# Values estimated by a neural network for known or invented materials

[ML-r2SCAN+rVV10] MoK2Se2S (No. 12): estimated band gap E_g = 0.48 eV
[ML-DFT-r2SCAN] MnSi on a BAs(110) substrate: interfacial energy σ = 2.31 J/m^2
[ML-DFT-r2SCAN] Bi2Ga3CuTe2 (No. 115): bulk modulus B = 48.1 GPa
[ML-r2SCAN+U] AlNi2BiO6 (No. 2): elastic shear modulus = 81 GPa
[ML-HSE06 + SOC] InP/Al0.5Ga0.5As0.125Sb0.875 on GaAs(110) (remark: this method failed a lab check): conduction band offset ΔE_c (positive if lower in InP) = 0.13 eV
[ML-DFT-r2SCAN] KNaCe2O5 (I4/mcm), (211) surface: E_vac − E_VBM = 4.56 eV
[ML-r2SCAN+rVV10] Rb2LaBr5 (Pnma): hole effective mass m_h* = 5.3 m0
[ML-DFT-r2SCAN] Y5Ge2As2 (Cmce): formation energy from the elements = -1.27 eV atom⁻¹
[ML-r2SCAN+rVV10] (HfO2)0.808(GeO2)0.155(In2O3)0.036 glass (remark: a learned potential made the glass): mass density = 8.55 g/cc
[ML-r2SCAN+rVV10] ZrSn2S6 (No. 164): bulk modulus B = 36.3 GPa
[ML-DFT-r2SCAN] Te3PtZn4 (No. 10): intraband plasma frequency = 1.80 eV
[an ML model of a dielectric-dependent hybrid + SOC] PbTiO3/BaTi0.25Ge0.75O3 on SrHfO3(001) (remark: this method failed a lab check): valence band offset ΔE_v (positive if lower in BaTi0.25Ge0.75O3) = 0.88 eV
[ML-HSE06 + SOC] SiSn (Sn content 9.375%)/Si0.25Ge0.6875Sn0.0625 interface, pseudomorphic on Si0.5Ge0.5(001) (remark: this method failed a lab check): conduction band offset ΔE_c (positive if lower in Si0.90625Sn0.09375) = 0.34 eV
[ML-DFT-r2SCAN] CuVSi (No. 15), (010) slab: work function = 4.67 eV
[ML-DFT-r2SCAN] amorphous ZrO2 with a Ga3Co overlayer (remark: a learned potential made the glass; this method failed a lab check): Φ_m,eff = 3.91 eV
[ML-DFT-HSE06] CaCrH5 (Pnma): ion-clamped dielectric constant = 5.20
[ML-DFT-r2SCAN] Lu5Si3 on a GaP(110) substrate: interfacial energy σ = -0.49 J/m^2
[ML-r2SCAN+rVV10 with HSE06 band edges] single-layer SnS/RhTe2 interface (remark: this method failed a lab check): n-type barrier height = 1.53 eV
[ML-DFT-r2SCAN] indium in rhodium at 550 K: free energy of grain boundary segregation = -0.54 eV
[ML-DFT-r2SCAN] CaO4 (No. 14): hole effective mass m_h* = 5.1 m0
[ML-DFT-r2SCAN] KIn(CO3)2 (R-3): estimated band gap E_g = 4.17 eV
[ML-HSEsol] Ba5Mg2O9 (No. 139): estimated band gap E_g = 2.23 eV
[ML-r2SCAN+rVV10] Ga2KCsI8 (No. 147): hole effective mass m_h* = 2.58 m0
[ML-DFT-r2SCAN] a-SiO2/a-HfO2 interface with Ge–Sc oxide interlayer (cation ratio 50:50, total cation dose 3.6×10¹⁴ cm⁻²) (remark: a learned potential made the glass; this method failed a lab check; the HfO2 is largely crystalline): threshold voltage shift ΔV_th = -0.090 V